Rough figures, taken from calculations and perturbed at random

approximate r2SCAN predicts that the 0 state of C substituting O and migrating via a O vacancy in rock-salt MgO (unpaired electrons: 2) (remark: If the spin changes on the way, to 0 unpaired electrons, the barrier in r2SCAN could be as low as 3.45 eV; If the spin changes on the way, to 0 unpaired electrons, the barrier in HSE06 could be as low as 3.22 eV) has a migration barrier (in all three dimensions) of 4.22 eV.
approximate HSE06 predicts that a complex of scandium at a silicon site and a vacancy on the carbon site in 4H-SiC has a position of the 0/-1 level above the VBM of 2.49 eV.
approximate HSE06 gives a Ga_i interstitial beside substitutional sulfur on the oxygen sublattice in monoclinic Ga2O3 (remark: S_O–Ga_i(+3) may not be converged) a +3/+1 thermodynamic level below the CBM of 0.98 eV.
approximate HSE06 gives a nearest-neighbor pair of Mg on the Si site and Mg in place of one Si atom in alpha-quartz SiO2 in P3221 (remark: Mg_Si–Mg_Si(-3) may not be converged; Mg_Si–Mg_Si can rearrange into a lower defect) a binding energy (positive if they attract) (Mg_Si(-2) + Mg_Si(-1) → Mg_Si–Mg_Si(-3)) of -1.29 eV.
approximate HSE06 gives a nearest-neighbor pair of arsenic substituting for silicon and arsenic substituting for silicon in zinc-blende SiGe (an ordered alloy) (remark: As_Si–As_Si(+2) can rearrange into a lower defect; As_Si–As_Si can rearrange into a lower defect) a ε(+2/+1) above the valence band maximum of 0.88 eV.
approximate r2SCAN gives Li_i^+1 in orthorhombic Si2N2O a hopping barrier for long-range diffusion (along [0 0 1]) of 0.23 eV.
approximate r2SCAN predicts that interstitial Ga atoms in charge state +3 in ZnO (wurtzite) (remark: In r2SCAN a form with the displaced host atom further from the guest, or the host further rearranged, lies up to 0.3 eV below the lowest compact form) has a migration barrier (within the (0 0 1) plane) of 1.7 eV.
approximate HSE06 predicts that Sn substituting for In and the In vacancy side by side in zinc-blende InP (remark: Sn_In–v_In(+1) can rearrange into a lower defect; Sn_In–v_In(0) can rearrange into a lower defect; Sn_In–v_In can rearrange into a lower defect) has a +1/0 ionization level above the VBM of 0.22 eV.
approximate HSE06 predicts that Si on the Sb sublattice immediately neighbouring the Ga monovacancy in zinc-blende GaSb (remark: Si_Sb–v_Ga can rearrange into a lower defect) has a complex binding energy, Si_Sb(-1) + v_Ga(-1) + h⁺ → Si_Sb–v_Ga(-1) of -0.06 eV.
approximate HSE06 gives C on O's site next to Ga on Al's site in α-Al2O3 (remark: C_O–Ga_Al(+6) may not be converged; C_O(+6) may not be converged) a binding energy (positive if they attract) (C_O(+6) + Ga_Al(0) → C_O–Ga_Al(+6)) of -0.35 eV.
approximate r2SCAN predicts that Ru(i) carrying total charge +2 in wurtzite BeO has a migration enthalpy (in all three dimensions) of 3.31 eV.
approximate HSE06 predicts that Al_Sc with a neighbouring V_Sc, q = -3 in Sc2O3 (bixbyite) has a migration barrier (in all three dimensions) of 2.26 eV.